Calculated results with some random noise added

With approximate HSE06, we obtain for La on Hf's site next to Sr on Hf's site in monoclinic HfO2 a Fermi-level-dependent binding energy at mid-gap of -0.36 eV.